Properties predicted by machine learning (not first-principles results):

crystal; space group; case; functional; remark; result
a-Ti86Nb5B9 (at.%); -; -; ML-r2SCAN; a learned potential made the glass; mass density (ρ) 4.8 g cm⁻³
YScPt16Rh6; I4/mmm; -; ML-r2SCAN; -; predicted energy gap 0.0 eV
InCu2O4; I41/a; interchange of one Cu atom and one In atom, charge: 0; ML-r2SCAN; -; energy required to interchange two atoms on nearby lattice sites 2.2 eV
hexagonal BaAgSb (10-10)/cubic CsCl (110) stack; -; -; ML-r²SCAN+rVV10; this method failed a lab check; W_sep 0.4 J m-2
InAsP (P content 25%)/Cd0.6875Mg0.3125Se0.875Te0.125, coherently strained to (001)-oriented GaAs; -; -; ML-HSE06 + spin-orbit coupling; this method failed a lab check; conduction-band offset (second layer minus the first layer) 0.3 eV
C16H16O5; P21; -; ML-r²SCAN and r²SCAN+rVV10; -; high-frequency dielectric constant ε∞ 2.8
fluorite-type HgF2 (111)/cubic GaSb (100) heterojunction; -; -; ML-r²SCAN+rVV10 with HSE06 band edges; -; valence-band offset (film minus the substrate) -2.7 eV
interface between Ni (001) and Mg2SiO4 (100); -; -; ML-r²SCAN+rVV10; this method failed a lab check; W_sep 1.3 J m-2
melt-quenched amorphous (HfO2)0.693(Al2O3)0.17(La2O3)0.137; -; -; ML-r²SCAN with HSE06's shift; "a learned potential made the glass; this method failed a lab check"; predicted Tauc optical gap 5.6 eV
MgCdSn2P4; I-4; -; ML-DD-r²SCANH with spin-orbit coupling; -; predicted energy gap 1.8 eV
trirutile zinc antimonate; -; O-site F; ML-r²SCAN with HSE06 band edges; further charges may be stable; (0/+1) thermodynamic transition level above the valence band edge 2.7 eV
Mg2Pd5P; Pbam; -; ML-r2SCAN; -; plasma frequency 3.4 eV
Ge4Se7F2; C2221; -; ML-r²SCAN+rVV10; -; bulk elastic modulus 18 GPa
Fm-3m Ir(111) on Pnma IrSi(010); -; -; ML-r²SCAN+rVV10; this method failed a lab check; W_sep 4.5 J m-2
melt-quenched amorphous W0.83Al0.17O1.26N0.99; -; -; ML-r²SCAN with HSE06's shift; "a learned potential made the glass; this method failed a lab check"; predicted Tauc optical gap 3.1 eV
melt-quenched amorphous (Ta2O5)0.271(TiO2)0.329(Bi2O3)0.157(SiO2)0.243; -; -; ML-r2SCAN; a learned potential made the glass; static relative permittivity εr 19
Hf3MnNi2Sb3; P1; -; ML-r2SCAN; -; rigidity modulus 72 GPa
LiAmSe2; R-3m; -; ML-HSE06; -; predicted energy gap 0.7 eV
MgHfSb2(10-17) surface; R-3m; -; ML-r2SCAN; -; specific surface energy 0.6 J m-2
NaHgBr3; P63/mmc; Hg-on-Na antisite; ML-HSE06; further charges may be stable; (−1/0) thermodynamic transition level above the valence band edge 2.4 eV
InAlP2S8; P222; -; ML-r²SCAN and r²SCAN+rVV10; -; εs 5.2
VWRu(1 0 1) surface; P4/nmm; -; ML-r2SCAN; -; workfunction 4.1 eV
CaBa7O8; P4/mbm; -; ML-r2SCAN; without LO-TO splitting; highest optical phonon frequency at Γ 422 cm-1
melt-quenched amorphous Si0.56Zn0.44O1.02N0.36; -; -; ML-r2SCAN; a learned potential made the glass; formation energy per atom (ΔEf) -2.1 eV atom⁻¹